formula, space group, theory, remark, result
glassy As₆Se₉₁Si₃, -, ML-HSE06, a learned potential made the glass, estimated Eg excluding tail states 2.24 eV
IrTl in contact with a-Al₂O₃, -, ML-r²SCAN, a learned potential made the glass; this method failed a lab check, eWF 3.97 eV
SrCu(SeO₃)₂, "C2/c, no. 15", ML-r²SCAN, -, B0 47.9 GPa
EuMnZn₅Pd(101̄0) surface, "P6̄m2, no. 187", ML-r²SCAN, -, vacuum work function 3.52 eV